Estimated by a model fitted to DFT

crystal	theory	remark	work of separation [J m⁻²]
RuAl(110) [Pm-3m] grown on CuSe2(101) [Pnnm]	ML-estimated r2SCAN+rVV10	-	2.5
TmIn3(100) [Pm-3m] grown on MnIr(112) [P4/mmm]	ML-estimated r2SCAN+rVV10	-	3.2
V2GaC(10-10) [P6_3/mmc] grown on CoPt(100) [P4/mmm]	ML-estimated r2SCAN+rVV10	-	3.1
RuAs2(010) [Pnnm] grown on CdS(110) [F-43m]	ML-estimated r2SCAN+rVV10	-	0.6
SrHBr(001) [P4/nmm] grown on PtAs2(100) [Pa-3]	ML-estimated r2SCAN+rVV10	-	0.5
Ca2Si(001) [Pnma] grown on BaBr2(100) [Pnma]	ML-estimated r2SCAN+rVV10	-	0.6
NbP(001) [I4_1md] grown on CuBr(110) [F-43m]	ML-estimated r2SCAN+rVV10	this method failed a lab check: work of separation	2.1
NbAu2(10-11) [P6/mmm] grown on PtSe2(0001) [P-3m1]	ML-estimated r2SCAN+rVV10	-	1.2
Mo2N(001) [I4_1/amd] grown on TaGe2(0001) [P6_222]	ML-estimated r2SCAN+rVV10	-	3.4
YPt2(111) [Fd-3m] grown on Co2AlSi2(11-20) [P-3m1]	ML-estimated r2SCAN+rVV10	-	3.3
HfMo2(100) [Fd-3m] grown on SrZnF4(001) [I4_1/a]	ML-estimated r2SCAN+rVV10	this method failed a lab check: work of separation	2
C2/m CoGe(001) on I4/mmm TiH2(101)	ML-estimated r2SCAN+rVV10	-	2.9
Fm-3m Pb(100) on P21/c HfO2(10-1)	ML-estimated r2SCAN+rVV10	this method failed a lab check: work of separation	0.6
Zr5Si3(10-10) [P6_3/mcm] grown on LuNiSb(110) [F-43m]	ML-estimated r2SCAN+rVV10	this method failed a lab check: work of separation	2.8
P6/mmm YGa2(10-11) on R-3m Bi2GeTe4(0001)	ML-estimated r2SCAN+rVV10	this method failed a lab check: work of separation	0.7
NdAlO3(10-14) [R-3c] grown on Ar(100) [Fm-3m]	ML-estimated r2SCAN+rVV10	-	0.2